Estimates, from a fitted model

For each compound: ML-estimated Debye θ [K]; ML-estimated bulk modulus [gigapascals]
Mn<sub>2</sub>Cl, 296 42
Na<sub>5</sub>GeP<sub>3</sub>, 324 30
LiBr0.01I0.99, 198 20
V3Si2, 647 190
Mn3Si2Se6, 200 36
AlEuRh, 228 78
Pb<sub>0.5</sub>Sn<sub>0.4</sub>Se<sub>0.6</sub>O<sub>0.5</sub>, 176 44
La<sub>3</sub>Hg, 143 38
GdZn39Co4Sn4, 303 90
Na<sub>4</sub>BeAs<sub>2</sub> (R-3m), 269 25
SrCo<sub>2</sub>Sb<sub>2</sub> (I4/mmm), 221 53
Sr<sub>0.1</sub>Ho<sub>0.9</sub>, 161 34
MgHfNiC, 379 140
Mo<sub>6</sub>Pd<sub>7</sub>Al<sub>16</sub>, 423 170
K<sub>4</sub>Sn<sub>2</sub>Au<sub>3</sub>Br<sub>3</sub>O<sub>7</sub>, 173 29
Nb<sub>3</sub>Co<sub>7</sub>Sn, 358 210